# Properties predicted by machine learning for possibly hypothetical materials (not simulated directly)

[an ML model of the study of a defect (r2SCAN, against HSE06's band edges)] orthorhombic Nb8O14Sr [Pbam, no. 55], N interstitial defect (remark: further charges may be stable): defect's formation energy in mid-gap, under the growth that favours it = 3.0 eV
[ML-r2SCAN with HSE06 band edges] LiZn3GaS5 [P1], Zn vacancy, in the growth that favours it most (remark: further charges may be stable): formation energy with Fermi level in mid gap = 1.1 eV
[ML-r2SCAN+rVV10 with HSE06 band edges] monoclinic GeLi3Se2Te [P2_1/c, no. 14], Te-site vacancy, in the growth limit that most favours this defect (remark: further charges may be stable): formation energy with Fermi level in mid gap = 1.1 eV
[ML-r2SCAN+rVV10 with HSE06 band edges] monoclinic BiLiSeSr2 [P2_1/m, no. 11], Se-site N, in the growth limit that most favours this defect (remark: further charges may be stable): formation energy with Fermi level in mid gap = 1.3 eV